Output of a DFT surrogate (not calculations).

At the ML-DFT (LDA) level, C7Mo8 (P4332, no. 212) shows a ΔHf of -0.14 eV per atom.
According to an ML model of the study of adsorption in HSE06 (starting from r²SCAN's structures), a (001)-oriented surface of Au6CaGa (P4/mmm, no. 123) has a hydrogen adsorption energy calculated with the HSE06 hybrid functional of 0.01 eV.
At the ML-r²SCAN+rVV10 with HSE06 band edges level, tetragonal ZrSiS(001) on orthorhombic CaTiO3(010) (remark: this method failed a lab check) shows an n-type Schottky barrier of 1.33 eV.
At the ML-r²SCAN with HSE06's shift level, MgO-doped TiO2 glass (16 mol% MgO) (remark: a learned potential made the glass; this method failed a lab check) shows an estimated Eg (Tauc) of 4.08 eV.